Output of a DFT surrogate for known or invented materials

When orthorhombic Sr2GaRhS5 in Cmc21 is calculated with ML-r2SCAN meta-GGA, the mh* is 1.90 m_e.

We ran ML-r2SCAN+rVV10 on a (210) slab of cubic Cu3W3Os8Sn2 in Pm-3m and found that its E_surf is 2.93 J m-2.